melt-quenched amorphous ZnO-SnO₂-GeO₂ (molar ratio 44:42:14) | ML-r2SCAN+rVV10 (remark: a learned potential made the glass) | Young's modulus: 108 GPa
amorphous Sb16Al34Ta50 | ML-r2SCAN+rVV10 (remark: a learned potential made the glass) | Young's modulus: 133 GPa
amorphous Fe83Zr10Cu7 | ML-r2SCAN (remark: a learned potential made the glass; the modulus is about 15% above a fully relaxed glass's) | Young's modulus: 129 GPa
melt-quenched amorphous SiO₂-Y₂O₃-Li₂O (molar ratio 72.6:18.5:8.9) | ML-r2SCAN+rVV10 (remark: a learned potential made the glass) | Young's modulus: 81 GPa
melt-quenched amorphous In₂O₃-Al₂O₃-SnO₂-ZrO₂ (molar ratio 23:20.9:30.2:25.9) | ML-r2SCAN+rVV10 (remark: a learned potential made the glass) | Young's modulus: 128 GPa
melt-quenched amorphous SiO₂-Nb₂O₅-K₂O-Na₂O (molar ratio 80.2:7.8:6.6:5.4) | ML-r2SCAN+rVV10 (remark: a learned potential made the glass) | Young's modulus: 49.4 GPa
a-Mo₅₄Al₂₉B₁₇ | ML-r2SCAN (remark: a learned potential made the glass; the modulus is about 15% above a fully relaxed glass's) | Young's modulus: 191 GPa
melt-quenched amorphous Hf₆₄H₂₈C₈ (density 2.216 g/cm³) | ML-r2SCAN+rVV10 (remark: a learned potential made the glass) | Young's modulus: 122 GPa
melt-quenched amorphous Y₀.₄₅Hf₀.₃₆Al₀.₁₉O₀.₇₇N₀.₆₁ | ML-r2SCAN+rVV10 (remark: a learned potential made the glass) | Young's modulus: 130 GPa
melt-quenched amorphous Ge₃₆Te₃₂Se₃₂ | ML-r2SCAN+rVV10 (remark: a learned potential made the glass) | Young's modulus: 20.8 GPa
melt-quenched amorphous Al₂O₃-Sc₂O₃ (35 mol% Sc₂O₃, balance Al₂O₃) | ML-r2SCAN+rVV10 (remark: a learned potential made the glass) | Young's modulus: 143 GPa
melt-quenched amorphous MgO/Ta₂O₅-doped HfO₂ (8.6 mol% MgO and 7 mol% Ta₂O₅) | ML-r2SCAN+rVV10 (remark: a learned potential made the glass) | Young's modulus: 144 GPa
amorphous Pb56N26C18 at 2.894 g/cm³ | ML-r2SCAN+rVV10 (remark: a learned potential made the glass) | Young's modulus: 88 GPa
a-Ni₆₂Hf₃₀Si₈ | ML-r2SCAN (remark: a learned potential made the glass; the modulus is about 15% above a fully relaxed glass's) | Young's modulus: 123 GPa
amorphous Fe51Zn49 oxide | ML-r2SCAN+rVV10 (remark: a learned potential made the glass) | Young's modulus: 93 GPa
melt-quenched amorphous Si₈₈Nb₉B₃ (density 2.336 g/cm³) | ML-r2SCAN+rVV10 (remark: a learned potential made the glass) | Young's modulus: 120 GPa
amorphous C51P49 oxide | ML-r2SCAN+rVV10 (remark: a learned potential made the glass) | Young's modulus: 49.0 GPa
melt-quenched amorphous B₀.₆₂N₀.₂₃H₀.₁₅ (density 1.816 g/cm³) | ML-r2SCAN+rVV10 (remark: a learned potential made the glass) | Young's modulus: 145 GPa
melt-quenched amorphous Se₇₁As₂₆Ga₃ | ML-r2SCAN+rVV10 (remark: a learned potential made the glass) | Young's modulus: 14.5 GPa
amorphous Ni69Zr21B10 | ML-r2SCAN (remark: a learned potential made the glass; the modulus is about 15% above a fully relaxed glass's) | Young's modulus: 120 GPa
amorphous C53H47 at 1.693 g/cm³ | ML-r2SCAN+rVV10 (remark: a learned potential made the glass) | Young's modulus: 87 GPa
melt-quenched amorphous La₀.₅₁Si₀.₃₅Zr₀.₁₄O₀.₇N₀.₇ | ML-r2SCAN+rVV10 (remark: a learned potential made the glass) | Young's modulus: 98 GPa
melt-quenched amorphous Hf₀.₅₈Zr₀.₄₂O₂ | ML-r2SCAN+rVV10 (remark: a learned potential made the glass) | Young's modulus: 146 GPa
melt-quenched amorphous Si₆₁N₃₁Ta₈ (density 2.924 g/cm³) | ML-r2SCAN+rVV10 (remark: a learned potential made the glass) | Young's modulus: 195 GPa
amorphous Ni66Sr22Zn12 | ML-r2SCAN (remark: a learned potential made the glass; the modulus is about 15% above a fully relaxed glass's) | Young's modulus: 56 GPa
amorphous Hf77B17Ta6 | ML-r2SCAN (remark: a learned potential made the glass; the modulus is about 15% above a fully relaxed glass's) | Young's modulus: 109 GPa
melt-quenched amorphous HfO₂-La₂O₃-Lu₂O₃-TiO₂ (molar ratio 66.3:16.6:6.1:11) | ML-r2SCAN+rVV10 (remark: a learned potential made the glass) | Young's modulus: 117 GPa
melt-quenched amorphous SnO₂-TiO₂-In₂O₃ (molar ratio 74.6:17.3:8.1) | ML-r2SCAN+rVV10 (remark: a learned potential made the glass) | Young's modulus: 125 GPa
melt-quenched amorphous SnO₂-Ga₂O₃-ZnO (molar ratio 70.9:14.3:14.9) | ML-r2SCAN+rVV10 (remark: a learned potential made the glass) | Young's modulus: 126 GPa
melt-quenched amorphous Ge₄₂Hf₃₈C₂₀ (density 2.308 g/cm³) | ML-r2SCAN+rVV10 (remark: a learned potential made the glass) | Young's modulus: 126 GPa
a-B₂₉Mo₂₉Bi₂₆Ga₁₆ | ML-r2SCAN (remark: a learned potential made the glass; the modulus is about 15% above a fully relaxed glass's) | Young's modulus: 74 GPa
amorphous Mo55Ge36Zr9 at 1.552 g/cm³ | ML-r2SCAN+rVV10 (remark: a learned potential made the glass) | Young's modulus: 115 GPa